Estimates for ideal, clean interfaces

When P4/mbm Hf3Ge2(110) on Fm-3m KCl(110) is calculated with ML-estimated r2SCAN+rVV10 (remark: this method failed a lab check: work of separation), the work of separation is 0.61 J/m².

When cubic PtAl(111) with a cubic PtSn2(111) overlayer is calculated with ML-estimated r2SCAN+rVV10, the work of separation is 2.21 J/m².

We ran ML-estimated r2SCAN+rVV10 on Fm-3m TiC(100) on Pnma MoO3(100) (remark: this method failed a lab check: work of separation) and found that its work of separation is 0.68 J/m².

When cubic ZrRh3(100) with a hexagonal Cr2AlC(0001) overlayer is calculated with ML-estimated r2SCAN+rVV10, the work of separation is 5.61 J/m².

When Fm-3m NdSe(100) on Pm-3m FeRh(110) is calculated with ML-estimated r2SCAN+rVV10, the work of separation is 2.09 J/m².

When Pm-3m ZrIr3(100) on F-43m InAs(100) is calculated with ML-estimated r2SCAN+rVV10 (remark: this method failed a lab check: work of separation), the work of separation is 3.28 J/m².

When trigonal Pr2O3(01-11) with a hexagonal Be(0001) overlayer is calculated with ML-estimated r2SCAN+rVV10 (remark: this method failed a lab check: work of separation), the work of separation is 1.46 J/m².

We ran ML-estimated r2SCAN+rVV10 on Al(001) on BN(0001) (layered boron nitride structure) (remark: this method failed its lab check) and found that its work of separation is 0.3 J/m².

When monoclinic Pt3Si(11-1) with a tetragonal CuAl2(110) overlayer is calculated with ML-estimated r2SCAN+rVV10, the work of separation is 3.75 J/m².

When ilmenite-type CaSnO3(0001) with a cubic ScAl3(111) overlayer is calculated with ML-estimated r2SCAN+rVV10 (remark: this method failed a lab check: work of separation), the work of separation is 1.27 J/m².

We ran ML-estimated r2SCAN+rVV10 on rhombohedral InF3(01-12) with a cubic FeNi3(110) overlayer (remark: this method failed a lab check: work of separation) and found that its work of separation is 1.35 J/m².

When tetragonal ScVO4(101) with a L12 VRh3(100) overlayer is calculated with ML-estimated r2SCAN+rVV10 (remark: this method failed a lab check: work of separation), the work of separation is 1.7 J/m².

We ran ML-estimated r2SCAN+rVV10 on I4/mcm Fe2B(001) on F-43m BeSe(100) (remark: this method failed a lab check: work of separation) and found that its work of separation is 1.89 J/m².

We ran ML-estimated r2SCAN+rVV10 on Fm-3m Rh(111) on Pm-3n Mo3Ge(100) and found that its work of separation is 4.62 J/m².

When MAX-phase Ti2AlN(0001) with a bcc W(111) overlayer is calculated with ML-estimated r2SCAN+rVV10, the work of separation is 4.61 J/m².

We ran ML-estimated r2SCAN+rVV10 on hexagonal LaSeF(10-14) with a rock-salt HoS(100) overlayer (remark: this method failed a lab check: work of separation) and found that its work of separation is 1.05 J/m².

We ran ML-estimated r2SCAN+rVV10 on SiO2(100) (P41212) with a cubic K2SnCl6(110) overlayer and found that its work of separation is 1.19 J/m².

We ran ML-estimated r2SCAN+rVV10 on cubic KCl(100) with a cubic Li2Te(110) overlayer and found that its work of separation is 0.32 J/m².

When antifluorite Rh2P(111) with a fcc Ag(111) overlayer is calculated with ML-estimated r2SCAN+rVV10, the work of separation is 2.2 J/m².

When orthorhombic SiS2(100) with a CsCl-type TlCl(110) overlayer is calculated with ML-estimated r2SCAN+rVV10, the work of separation is 0.16 J/m².

When monoclinic Ga4GeO8(20-1) with a cubic ZrB12(111) overlayer is calculated with ML-estimated r2SCAN+rVV10 (remark: this method failed a lab check: work of separation), the work of separation is 1.25 J/m².

We ran ML-estimated r2SCAN+rVV10 on Pm-3m TiRe(100) on Pbcm TlF(001) (remark: this method failed a lab check: work of separation) and found that its work of separation is 1.48 J/m².

We ran ML-estimated r2SCAN+rVV10 on orthorhombic Y3GaO6(110) with an α-GaGeTe(0001) overlayer and found that its work of separation is 0.44 J/m².

When orthorhombic antiperovskite Sr3SiO(100) with a hexagonal PdTe(0001) overlayer is calculated with ML-estimated r2SCAN+rVV10 (remark: this method failed a lab check: work of separation), the work of separation is 2.05 J/m².

When Im-3m Li(100) on C2/c BiVO4(010) is calculated with ML-estimated r2SCAN+rVV10 (remark: this method failed a lab check: work of separation), the work of separation is 2.1 J/m².

We ran ML-estimated r2SCAN+rVV10 on tetragonal BiOI(001) with a cubic CoSi(100) overlayer (remark: this method failed a lab check: work of separation) and found that its work of separation is 0.45 J/m².

When monoclinic Hf2Te(001) with a fcc Au(100) overlayer is calculated with ML-estimated r2SCAN+rVV10, the work of separation is 1.85 J/m².

When tetragonal CuAl2(211) with a cubic ErSb(100) overlayer is calculated with ML-estimated r2SCAN+rVV10, the work of separation is 1.43 J/m².

When P6/mmm VB2(10-12) on Fd-3m Si(100) is calculated with ML-estimated r2SCAN+rVV10 (remark: this method failed a lab check: work of separation), the work of separation is 3.21 J/m².

When rhombohedral Ni3C(10-14) with a C15 NdPt2(110) overlayer is calculated with ML-estimated r2SCAN+rVV10, the work of separation is 3.57 J/m².

When tetragonal SrMoO4(112) with a chalcopyrite CaGeN2(110) overlayer is calculated with ML-estimated r2SCAN+rVV10, the work of separation is 1.01 J/m².

When cubic MgSe(100) with a cubic Fe4N(100) overlayer is calculated with ML-estimated r2SCAN+rVV10 (remark: this method failed a lab check: work of separation), the work of separation is 1.74 J/m².